Surrogate-model predictions

Calculations on Cu3Al(100) (Pmmn)/SrSn(010) (Cmcm) with ML-r2SCAN+rVV10 yield a work of separation of 1.36 J/m².

With ML-r2SCAN+rVV10, we obtain for AlInAs2(001) (P-4m2) [zincblende (100)]/SmSF(001) (P4/nmm) a work of separation of 0.42 J/m².

With ML-r2SCAN+rVV10, we obtain for MoSi2(001) (I4/mmm)/ZrMo2(111) (Fd-3m) a work of separation of 4.78 J/m².

With ML-r2SCAN+rVV10, we obtain for Pnma NiGe(001) on I41md NbAs(101) a work of separation of 2.41 J/m².

Calculations on CoAl(110) (Pm-3m)/ZrRu(100) (Pm-3m) with ML-r2SCAN+rVV10 yield a work of separation of 4.07 J/m².

Calculations on Rh2P(100) (Fm-3m)/ZnGa2O4(100) (Fd-3m) with ML-r2SCAN+rVV10 (remark: this method failed a lab check: work of separation) yield a work of separation of 2.39 J/m².

Calculations on MnPt(001) (P4/mmm)/YSF(0001) (P6_3/mmc) with ML-r2SCAN+rVV10 (remark: this method failed a lab check: work of separation) yield a work of separation of 0.79 J/m².

With ML-r2SCAN+rVV10, we obtain for Au(100) (Fm-3m)/NbAs(101) (I4_1md) a work of separation of 2.46 J/m².

With ML-r2SCAN+rVV10, we obtain for TiSi(110) (Pnma)/AgAlTe2(110) (I-42d) (remark: this method failed a lab check: work of separation) a work of separation of 1.01 J/m².

Calculations on MoO2(101) (P4_2/mnm)/B6O(01-12) (R-3m) with ML-r2SCAN+rVV10 (remark: this method failed a lab check: work of separation) yield a work of separation of 3.81 J/m².

With ML-r2SCAN+rVV10, we obtain for Th(100) (Fm-3m)/MgAl2O4(100) (Fd-3m) (remark: this method failed a lab check: work of separation) a work of separation of 2.17 J/m².

With ML-r2SCAN+rVV10, we obtain for CaGa2As2(11-20) (R-3m)/CdS(110) (F-43m) a work of separation of 0.76 J/m².

With ML-r2SCAN+rVV10, we obtain for CdS(100) (F-43m)/SiC(100) (F-43m) a work of separation of 3.08 J/m².

Calculations on Ni2In3(10-10) (P-3m1)/BaTiO3(110) (P4mm) with ML-r2SCAN+rVV10 (remark: this method failed a lab check: work of separation) yield a work of separation of 0.91 J/m².

Calculations on TiSe(10-10) (P6_3/mmc)/LuRh2(110) (Fd-3m) with ML-r2SCAN+rVV10 yield a work of separation of 2.6 J/m².

Calculations on W(111) (Im-3m)/Ni3Sn4(20-1) (C2/m) with ML-r2SCAN+rVV10 yield a work of separation of 3.62 J/m².

Calculations on TaN(100) (Fm-3m)/Bi2GeTe4(0001) (R-3m) with ML-r2SCAN+rVV10 (remark: this method failed a lab check: work of separation) yield a work of separation of 0.93 J/m².

With ML-r2SCAN+rVV10, we obtain for Sc2C(0001) (P-3m1)/Ag3Sn(100) (Pmmn) a work of separation of 2.58 J/m².

With ML-r2SCAN+rVV10, we obtain for Pd(110) (Fm-3m)/YbPd(111) (Pm-3m) a work of separation of 3.29 J/m².

Calculations on GaN(110) (F-43m)/InGaSb2(100) (P-4m2) [zincblende (110)] with ML-r2SCAN+rVV10 yield a work of separation of 1.11 J/m².

Calculations on Pb(001) on top of PtSi(111) (MnP structure) with ML-r2SCAN+rVV10 (remark: this method has passed no lab check, and failed one on pairs that react) yield a work of separation of 1.4 J/m².

Calculations on BN(0001) (P6_3/mmc)/DyCl3(010) (Cmcm) with ML-r2SCAN+rVV10 yield a work of separation of 0.24 J/m².

With ML-r2SCAN+rVV10, we obtain for NbB(001) (Cmcm)/CuS(0001) (P6_3/mmc) a work of separation of 2.86 J/m².

Calculations on P63/mmc Pt2Si3(10-10) on Pm-3m SrTl(100) with ML-r2SCAN+rVV10 yield a work of separation of 2.14 J/m².

With ML-r2SCAN+rVV10, we obtain for Nb2Se3(10-1) (P2_1/m)/GaSb(110) (F-43m) (remark: this method failed a lab check: work of separation) a work of separation of 0.3 J/m².

Calculations on Bi2Ir2O7(110) (Fd-3m)/Hf3Ge2(110) (P4/mbm) with ML-r2SCAN+rVV10 yield a work of separation of 4.46 J/m².

Calculations on Nb4O5(100) (P4_2/nmc)/NaCl(110) (Fm-3m) with ML-r2SCAN+rVV10 (remark: this method failed a lab check: work of separation) yield a work of separation of 0.98 J/m².

With ML-r2SCAN+rVV10, we obtain for RuAl(110) on Nb2C(01−11) (anti-CdI2 structure) (remark: this method has passed no lab check, and failed one on pairs that react) a work of separation of 4.18 J/m².

With ML-r2SCAN+rVV10, we obtain for Mo3Ge(111) (Pm-3n)/Zr3AlN(010) (Cmcm) a work of separation of 4.11 J/m².

Calculations on Sc(0001) on Mo-ended MoB2(0001) (rhombohedral MoB2 structure) with ML-r2SCAN+rVV10 (remark: this method has passed no lab check, and failed one on pairs that react) yield a work of separation of 3.68 J/m².

Calculations on TiB2(0001) (P6/mmm)/Ni3C(01-12) (R-3c) with ML-r2SCAN+rVV10 yield a work of separation of 5.49 J/m².

Calculations on Pd4S(001) (P-42_1c)/LaAlO3(01-12) (R-3c) with ML-r2SCAN+rVV10 (remark: this method failed a lab check: work of separation) yield a work of separation of 1.99 J/m².